{"formula": "SrPd5(10-10)/AlAsO4(0001) junction", "xc": "ML-r²SCAN+rVV10", "remark": "this method failed a lab check", "work per unit area to separate the interface into two free surfaces [J/m^2]": 1.8}
{"formula": "molybdenum vanadium oxide Mo2V2O11", "sg": "P2_1/c, no. 14", "xc": "ML-DFT-HSE06", "remark": "without LO-TO splitting", "top zone-centre optical mode [cm^-1]": 1108}
{"formula": "Zr2Rh on Ga2AsSb(001)", "xc": "ML-DFT-r2SCAN", "interfacial energy [J/m^2]": -0.3}
{"formula": "Mg3TaPt2", "sg": "Fdd2", "xc": "ML-DFT-r2SCAN", "K_0 [GPa]": 115}